These calculated values have been blurred a little, so none is exact

## cubic BAs in F-43m, complex of Be at a B site and a V_B vacancy
approximate HSE06 results
binding energy of the complex formed via Be_B(-1) + v_B(0) + h⁺ → Be_B–v_B(0): 0.85 eV